Surrogate-model predictions

| Crystal | System | Method | Remark | Result |
|---|---|---|---|---|
| β-Ga2O3 | Ge_Ga-F_i complex | estimated HSE06 | shallow levels aren't counted | thermodynamic +1/0 level above the valence band 0.82 eV |
| β-Si3N4 | Ga_Si-Hf_Si pair | ML-HSE06 | shallow levels aren't counted | transition level above valence band (0/-1) 0.64 eV |